Approximate values from a learned model for known or invented materials (not calculations)

SrP4O11 (Pmn21) by ML-DFT-r2SCAN => shear modulus 26.3 GPa
Bi₂CuPtO₆ (P2₁/c, monoclinic) by ML-DFT-HSE06 => predicted band gap 2.03 eV
Ga3S4 (P2/c) by ML-DFT-HSE06 => predicted band gap 2.60 eV
Sn(100)/rock salt-type MgO(001) by ML-r2SCAN+rVV10 with HSE06 band edges => barrier height ΦBn 3.94 eV
Ca2NiTiO6 (R-3) by ML-r2SCAN+U => shear modulus 92 GPa
BaSi(BO3)2 (R-3) by ML-DFT-r2SCAN => predicted band gap 5.88 eV
ScInPbSe₃O₃ (P1, triclinic) by ML-r2SCAN, without spin-orbit coupling, over all directions => effective mass of electrons 0.46 mₑ
VRh3 on ZnO(000-1) by ML-DFT-r2SCAN => areal energy density of the interface 1.15 J m-2
CdSiAs₂ (I-42d, tetragonal), substitutional Li impurity at the Cd site by ML-DD-RSH-CAM (remark: further charges may be stable) => acceptor ionization energy (-1/0) 0.00 eV
amorphous Te₂₂.₂Nb₉.₅O₆₈.₃ by ML-DFT-r2SCAN (remark: a learned potential made the glass) => DC dielectric constant 26.2
Ba8Mg7Rh(S2)16 (P1) by ML-DFT-r2SCAN => predicted band gap 0.60 eV
Ir(001)/rock salt-type NaF(110) by ML-r2SCAN+rVV10 (remark: this method failed a lab check) => work of interfacial separation per unit area 0.73 J m-2
Rb₂HfI₂Br₄ (I4/mmm, tetragonal) by ML-r2SCAN+rVV10 => mh 1.26 mₑ
a-HfO₂ covered by crystalline Ti₃NbC₄, interfacial oxygen 4.5 nm⁻² by ML-DFT-r2SCAN (remark: a learned potential made the glass) => work per unit area to separate the interface without relaxation 3.46 J m-2
K₂H₂Sb₂O₆·H₂O (P2₁/c, monoclinic) by ML-DFT-r2SCAN => mh 10.3 mₑ
Mg₃Cd₂SnSb₂P₄(1 0 0) surface (Pnma, orthorhombic), from the bulk band edges by ML-DFT-r2SCAN => ionisation energy 4.56 eV
CuAuIn₂S₄(1 3 0) surface (P4/n, tetragonal) by ML-DFT-r2SCAN => ionisation energy 5.58 eV
PdV₂O₆ (P-42₁m, tetragonal) by ML-HSE06, on the structure from r2SCAN+U => ion-clamped dielectric constant 6.33
Yb₂Sc₃B₉ (P-1, triclinic) by ML-DFT-r2SCAN => predicted band gap 0.00 eV
Sr₂CoSi₃ (Fmmm, orthorhombic) by ML-DFT-r2SCAN => Drude plasma frequency 2.29 eV
Ca₃Y₅Sn₇Pt₃Rh₂ (P2/c, monoclinic) by ML-DFT-r2SCAN => Drude plasma frequency 2.62 eV
InAs(100) covered by Nb₆C₅ by ML-r2SCAN with HSE06 band edges (remark: this method failed a lab check) => barrier height ΦBn -0.49 eV
BaCdPF(1 0 2) surface (P4/nmm, tetragonal) by ML-r2SCAN+rVV10 => surface formation energy 0.68 J m-2
Tm5PS5 (C2/m) by ML-DFT-r2SCAN (remark: 4f levels left out) => predicted band gap 0.00 eV